Every entry in this file is a machine-learned estimate of what the listed functional would return, not a calculated or measured result. Some random noise has been added.

For a system consisting of a pair of adjacent defects in BAs (F-43m) comprising Sb substituting for B and vanadium on the B sublattice, the surrogate HSE06 pair dissociation energy (energy needed to split the neutral pair into isolated neutral defects) is 0.7 eV.
Checked the surrogate HSE06 binding energy (cost of moving the two defects far apart, all species neutral) for a complex of one Mn atom in place of a host Ge atom and Pt on the Ge sublattice at nearest-neighbour separation in SiGe and got 0.4 eV.
System: an interstitial Ni atom and a single Ni interstitial in adjacent positions in the Si (Fd-3m) lattice; functional: surrogate HSE06; binding energy (drop in energy from two distant neutral defects to one neutral pair): about 1.0 eV.
If you need the work of separation after relaxation for β-YF3-type YF3(001) coated with Pb(001), with an amount of Mn equivalent to 1.80 ML at the boundary (remark: this method failed a lab check: a work of adhesion's change between two substrates), surrogate r2SCAN+rVV10 gives 0.7 J/m².
When the Na(110)/Ru-ended RuSi(111) (caesium chloride structure) stack with B at a coverage of 1/3 ML between the layers (remark: not checked against measurements) is treated with surrogate r2SCAN, the relaxed interfacial work of separation is 1.5 J/m2.
Checked the surrogate r2SCAN minimum segregation energy (interface minus semiconductor interior, at the most favourable site) for H at an interstitial site at the buried interface of NiSi (MnP type)-covered Ge(001) (remark: an idealized interface) and got -0.7 eV.
The surrogate r2SCAN+rVV10 value of the relaxed adhesion energy (work per area to split the interface, minimized over which surface keeps the impurity) for Ni(001) on In2O3(110) (bixbyite structure) with 6.9e14 atoms/cm² of N between them (remark: this method failed a lab check: a work of adhesion's change between two substrates) is 1.53 J/m2.
The pair stabilization energy (energy saved by combining two neutral defects into a neutral complex) for Ca substituting for Ge as a nearest neighbour of interstitial C in germanium, according to surrogate HSE06, is 2.4 eV.
Going by surrogate HSE06, the interstitial detachment energy (cost of moving the added interstitial far from the cluster, all species neutral) for one C atom in an interstitial position held at a vacancy whose nearest neighbours include three Ga in silicon should be about 4.5 eV.
[surrogate r2SCAN] The interfacial segregation energy for substitutional S at the Ge(110) face beneath a layer of CaSi (CrB type) (remark: an idealized interface) is -2.9 eV.
The value we adopt for the surrogate HSE06 complex binding energy (sum of the two neutral formation energies minus that of the neutral pair) of La on the B sublattice and a single Ga atom replacing B in adjacent positions in the BN (P63/mmc) lattice is 1.08 eV.
